Machine-learning estimates, not calculations

hexagonal Nb3Se4(10-10) with a cubic HfC(100) overlayer | ML-r2SCAN+rVV10 | work of separation (WoS): 1.6 J m⁻²
cubic BeSe(110) with a trigonal CaZn2As2(0001) overlayer | ML-r2SCAN+rVV10 | work of separation (WoS): 0.4 J m⁻²
cubic Rb2SnCl6(110) with a cubic CoAl(110) overlayer | ML-r2SCAN+rVV10 (remark: this method failed a lab check: work of separation) | work of separation (WoS): 0.8 J m⁻²
hexagonal AlB2(10-11) with a hexagonal TiSe(10-10) overlayer | ML-r2SCAN+rVV10 | work of separation (WoS): 1.2 J m⁻²